A fitted model's guesses for possibly hypothetical materials (not simulated directly).

When hexagonal Fr3ScTi2O7 (P6_3/mmc) is calculated with ML-r2SCAN + spin-orbit coupling, the spin-orbit-induced spin splitting in the conduction band is 0 meV. We ran ML-r2SCAN + spin-orbit coupling on rhombohedral La3CN3Se2 (R-3) and found that its spin-orbit-induced spin splitting in the conduction band is 0 meV. When monoclinic RbKGeSeS2 (C2/m) is calculated with ML-r2SCAN + spin-orbit coupling, the spin-orbit-induced spin splitting in the conduction band is 0 meV. When YAgTeS (R-3m) is calculated with ML-r2SCAN + spin-orbit coupling, the spin-orbit-induced spin splitting in the conduction band is 0 meV. When C17H14O3S (P-1) is calculated with ML-r2SCAN + spin-orbit coupling, the spin-orbit-induced spin splitting in the conduction band is 0 meV. When rhombohedral Ca2SnTeS2 (R3) is calculated with ML-r2SCAN + spin-orbit coupling, the spin-orbit-induced spin splitting in the conduction band is 46 meV. When orthorhombic SrLa2O4 (Pnma) is calculated with ML-r2SCAN + spin-orbit coupling, the spin-orbit-induced spin splitting in the conduction band is 0 meV. When CsLi2TlZnF6 (P4122) is calculated with ML-r2SCAN + spin-orbit coupling, the spin-orbit-induced spin splitting in the conduction band is 18 meV. We ran ML-r2SCAN + spin-orbit coupling on triclinic Na2HP3O9 (P-1) and found that its spin-orbit-induced spin splitting in the conduction band is 0 meV. We ran ML-r2SCAN + spin-orbit coupling on triclinic Y8B2H14O9 (P-1) and found that its spin-orbit-induced spin splitting in the conduction band is 0 meV. When monoclinic RbSrNbS4 (P2_1/m) is calculated with ML-r2SCAN + spin-orbit coupling, the spin-orbit-induced spin splitting in the conduction band is 0 meV. When monoclinic N6H5OF (P2_1) is calculated with ML-r2SCAN + spin-orbit coupling, the spin-orbit-induced spin splitting in the conduction band is 0 meV.